# ML estimates for real and hypothetical materials (not simulated directly)

When the AlxGa1−xSb (x = 0.75)–Al0.8125Ga0.1875As0.1875Sb0.8125 heterointerface, coherently strained to (001)-oriented GaSb is calculated with ML-HSE06+SOC (remark: this method failed a lab check), the conduction band offset of Al0.8125Ga0.1875As0.1875Sb0.8125 with respect to Al0.75Ga0.25Sb is -0.09 eV.

When the AlP–Zn0.5625Cd0.4375S0.8125Te0.1875 heterointerface, coherently strained to (110)-oriented InAs is calculated with ML-HSE06+SOC (remark: this method failed a lab check), the conduction band offset of Zn0.5625Cd0.4375S0.8125Te0.1875 with respect to AlP is -0.26 eV.

When the InxAl1−xP (x = 0.875)–GaAs1−xSbx (x = 0.125) heterointerface, coherently strained to (110)-oriented GaAs is calculated with ML-HSE06+SOC (remark: this method failed a lab check), the conduction band offset of GaAs0.875Sb0.125 with respect to In0.875Al0.125P is -0.04 eV.

We ran ML-HSE06+SOC on the Ge1−xSnx (x = 0.09375)–Si1−xGex (x = 0.5625) heterointerface, coherently strained to (001)-oriented Si0.75Ge0.25 (remark: this method failed a lab check) and found that its conduction band offset of Si0.4375Ge0.5625 with respect to Ge0.90625Sn0.09375 is -0.10 eV.

When the Hg0.125Zn0.75Mg0.125S–GaAs heterointerface, coherently strained to (001)-oriented GaP is calculated with ML-HSE06+SOC (remark: this method failed a lab check), the conduction band offset of GaAs with respect to Hg0.125Zn0.75Mg0.125S is 0.19 eV.

When the Ge–ZnS1−xTex (x = 0.4375) heterointerface, coherently strained to (001)-oriented Si0.75Ge0.25 is calculated with ML-HSE06+SOC (remark: this method failed a lab check), the conduction band offset of ZnS0.5625Te0.4375 with respect to Ge is 0.19 eV.

When Al0.9375Ga0.0625Sb/Al0.1875Ga0.8125As0.375Sb0.625 on In0.75Al0.25As(001) is calculated with ML-HSE06+SOC (remark: this method failed a lab check), the conduction band offset of Al0.1875Ga0.8125As0.375Sb0.625 with respect to Al0.9375Ga0.0625Sb is -0.36 eV.

When In0.9375Ga0.0625As0.5625Sb0.4375/Al0.5Ga0.5Sb on GaSb(110) is calculated with ML-HSE06+SOC (remark: this method failed a lab check), the conduction band offset of Al0.5Ga0.5Sb with respect to In0.9375Ga0.0625As0.5625Sb0.4375 is 1.03 eV.